Estimated by a model fitted to DFT

compound & symmetry & system & functional & remark & result \\
\hline
wurtzite GaN & P63mc & Ag on Ga's site next to Ge on Ga's site & surrogate HSE06 & - & pairing energy for (Ag$_{Ga}$-Ge$_{Ga}$)[+] from Ag$_{Ga}$[0] + Ge$_{Ga}$[+] (positive means attraction) 0.21 eV \\
zinc-blende ZnSe & F-43m & In on Zn's site next to interstitial N & estimated HSE06 & shallow levels aren't counted & (2+/+) CTL above the VBM 0.02 eV \\
beta-Ga$_2$O$_3$ & C2/m & interstitial Cr next to interstitial Cu & ML-HSE06 & - & pairing energy for (Cr$_{i}$-Cu$_{i}$)[2+] from Cr$_{i}$[+] + Cu$_{i}$[+] (positive means attraction) 0 eV \\
bixbyite In$_2$O$_3$ & Ia-3 & Mg on the In site next to interstitial Mn & ML-estimated HSE06 & - & pairing energy for (Mg$_{In}$-Mn$_{i}$)[3+] from Mg$_{In}$[0] + Mn$_{i}$[3+] (positive means attraction) 2.04 eV \\
low quartz (O$_2$Si) & - & F on the O site next to Na on the Si site & ML-HSE06 & - & pairing energy for (F$_{O}$-Na$_{Si}$)[-] from F$_{O}$[+] + Na$_{Si}$[2-] (positive means attraction) 4.42 eV \\
GaSb & - & diffusion of the Ge$_{Ga}$-Vac$_{Ga}$ complex, q = -1 & surrogate r2SCAN & - & migration barrier 1.6 eV \\
zinc-blende SiGe & F-43m & vacancy of Ge next to interstitial Cr, an ordered alloy & ML-estimated HSE06 & - & pairing energy for neutral defects (positive means attraction) 2.83 eV \\
beta-N$_4$Si$_3$ & - & Ga on the Si site next to Ti on the Si site & surrogate HSE06 & - & pairing energy for (Ga$_{Si}$-Ti$_{Si}$)[2-] from Ga$_{Si}$[-] + Ti$_{Si}$[-] (positive means attraction) -0.65 eV \\
diamond cubic Si & Fd-3m & Mg on Si's site next to Zn on Si's site & estimated HSE06 & - & pairing energy for neutral defects (positive means attraction) 1.91 eV \\
3C-CSi & - & As on the Si site next to N on the C site & ML-predicted HSE06 & shallow levels aren't counted & (2+/0) CTL above the VBM 1.53 eV \\
monoclinic O$_2$Zr & - & Mn interstitial migration, q = 0 & estimated HSE06 & - & migration barrier 2.49 eV \\
rutile GeO$_2$ & - & Sb interstitial migration, q = +3 & ML-estimated r2SCAN & - & migration barrier 1.82 eV \\
baddeleyite-type HfO$_2$ & - & P on the O site next to interstitial vanadium & estimated HSE06 & shallow levels aren't counted & (2+/+) CTL below the CBM 2.73 eV \\
2H-MoS$_2$ & - & Sc on the Mo site next to Ti on the Mo site & estimated HSE06 & - & pairing energy for (Sc$_{Mo}$-Ti$_{Mo}$)[3-] from Sc$_{Mo}$[2-] + Ti$_{Mo}$[-] (positive means attraction) -0.63 eV \\
AsGa & - & Cu on the Ga site next to Ti on the Ga site & estimated HSE06 & - & pairing energy for Fermi level in the middle of the gap (positive means attraction) 0.66 eV \\
rhombohedral LaAlO3 & R-3c & Cl on O's site next to Ge on Al's site & estimated HSE06 & shallow levels aren't counted & (+/0) CTL above the VBM 5.1 eV \\